Calculated results with some random noise added

| formula | space group | case | theory | remark | result |
|---|---|---|---|---|---|
| TiO2 | I41/amd | Y migration by the vacancy mechanism, anatase, on Ti's site, paired with a vacancy of Ti, charge -5 | approximate r2SCAN meta-GGA | The guest and the vacancy have formal charges of one sign, so they may repel, and be kept together only by the definition | migration barrier (along [0 1 0]) 1.82 eV |
| GaSb | F-43m | Zr migration by the vacancy mechanism, zinc-blende, on Ga's site, paired with a vacancy of Ga, charge -2 | approximate r2SCAN meta-GGA | - | migration barrier (at least along [1 2 -1]) 1.53 eV |
| wurtzite AlN | P63mc | Zr on Al's site next to a vacancy of Al | approximate HSE06 hybrid DFT | v_Al can rearrange into a lower defect | binding energy (positive if they attract) (between neutral defects) 4 eV |
| diamond cubic Si | Fd-3m | interstitial C next to interstitial C | approximate HSE06 hybrid DFT | - | transition level above valence band (0/-1) 1.17 eV |
| c-BN | - | defect pair of nitrogen-site carbon and nitrogen-site sulfur | approximate HSE06 hybrid DFT | - | transition level above valence band (+1/0) 0.49 eV |
| Si2N2O | Cmc21 | O on N's site next to a vacancy of Si | approximate HSE06 hybrid DFT | O_N–v_Si can rearrange into a lower defect; v_Si can rearrange into a lower defect | binding energy (positive if they attract) (between neutral defects) 5 eV |
| monoclinic ZrO$_2$ | P2$_1$/c | defect pair of zirconium-site niobium and zirconium-site silicon | approximate HSE06 hybrid DFT | - | binding energy (positive if they attract) (Nb_Zr(-1) + Si_Zr(0) → Nb_Zr–Si_Zr(-1)) -0.07 eV |
| monoclinic ordered Hf$_{0.5}$Zr$_{0.5}$O$_2$ | Pc | defect pair of hafnium-site magnesium and hafnium-site yttrium, an ordered alloy | approximate HSE06 hybrid DFT | the host may rearrange around Mg_Hf–Y_Hf(+1); Mg_Hf–Y_Hf can rearrange into a lower defect | transition level above valence band (+1/0) 0.19 eV |
| α-GaN | - | defect pair of gallium-site magnesium and gallium-site silicon | approximate HSE06 hybrid DFT | - | binding energy (positive if they attract) (between neutral defects) 3.68 eV |
| bulk 2H-WS$_2$ | - | antimony interstitial migration, q = 0, unpaired electrons: 1 | approximate r2SCAN meta-GGA | r2SCAN's barrier changed by -0.34 eV from the smaller supercell to the larger, so it may not be converged in the cell's size | migration barrier (within the (0 0 1) plane) 0.59 eV |
| 4H-SiC | - | defect pair of carbon-site chlorine and silicon-site phosphorus | approximate HSE06 hybrid DFT | - | transition level above valence band (+1/0) 2.36 eV |
| β-Ga2O3 | C2/m | C on O's site next to Li on Ga's site | approximate HSE06 hybrid DFT | C_O–Li_Ga(-2) has rearranged away from the named sites | binding energy (positive if they attract) (C_O(0) + Li_Ga(-2) → C_O–Li_Ga(-2)) -0.26 eV |
| zinc blende AlAs | - | helium interstitial migration, q = 0 | approximate r2SCAN meta-GGA | - | migration barrier (in all three dimensions) 1.09 eV |
| monoclinic InGaZnO$_4$ | P2/m | defect pair of the fluorine interstitial and the hydrogen interstitial, an ordered alloy | approximate HSE06 hybrid DFT | F_i can rearrange into a lower defect | binding energy (positive if they attract) (Fermi level at the conduction band's bottom) 0.67 eV |
| beta-Si3N4 | P63/m | Mg on Si's site next to interstitial O | approximate HSE06 hybrid DFT | Mg_Si–O_i can rearrange into a lower defect | binding energy (positive if they attract) (Mg_Si(-1) + O_i(0) → Mg_Si–O_i(-1)) 1.21 eV |
| wurtzite ZnO | P6$_3$mc | defect pair of zinc-site silicon and the hydrogen interstitial | approximate HSE06 hybrid DFT | - | binding energy (positive if they attract) (Si_Zn(+2) + H_i(+1) + 2 e⁻ → Si_Zn–H_i(+1)) -0.41 eV |
| rhombohedral LaAlO$_3$ | - | sulfur interstitial migration, q = +2 | approximate HSE06 hybrid DFT | - | migration barrier (along [1 2 -1]) 1.94 eV |
| monoclinic HfO$_2$ | - | defect pair of hafnium-site lutetium and the fluorine interstitial | approximate HSE06 hybrid DFT | the host may rearrange around Lu_Hf–F_i(-1); Lu_Hf–F_i can rearrange into a lower defect; the host may rearrange around F_i(0); F_i can rearrange into a lower defect | binding energy (positive if they attract) (Lu_Hf(-1) + F_i(0) → Lu_Hf–F_i(-1)) 0.46 eV |
| rutile SnO$_2$ | - | palladium interstitial migration, q = +2 | approximate r2SCAN meta-GGA | - | migration barrier (along [0 0 1]) 0.86 eV |
| MgO | Fm-3m | B on Mg's site next to Ti on Mg's site | approximate HSE06 hybrid DFT | B_Mg–Ti_Mg can rearrange into a lower defect | binding energy (positive if they attract) (B_Mg(+1) + Ti_Mg(+2) → B_Mg–Ti_Mg(+3)) -0.15 eV |
| cubic GaP | - | gallium–phosphorus divacancy | approximate HSE06 hybrid DFT | v_Ga can rearrange into a lower defect; v_P can rearrange into a lower defect | binding energy (positive if they attract) (v_Ga(-1) + v_P(+1) → v_Ga–v_P(0)) 2.69 eV |
| zinc blende InP | F-43m | defect pair of indium-site beryllium and phosphorus-site carbon | approximate HSE06 hybrid DFT | - | binding energy (positive if they attract) (Be_In(-1) + C_P(-1) + h⁺ → Be_In–C_P(-1)) -0.55 eV |
| diamond-cubic Ge | Fd-3m | sulfur–vacancy pair | approximate HSE06 hybrid DFT | - | transition level above valence band (0/-1) 0.17 eV |
| zircon-type HfSiO$_4$ | - | gallium interstitial migration, q = +3 | approximate HSE06 hybrid DFT | - | migration barrier (along [0 0 1]) 0.23 eV |